Al2Er3Pt4 (space group P1) was studied in ML-DFT (r2SCAN) (remark: without LO-TO splitting), where its ω_max(Γ) equals 322 cm⁻¹.

Within ML-DFT (r2SCAN), Al2Cu2Pd2TiZr (space group P-4m2) is found to have a bulk modulus B of 156 GPa.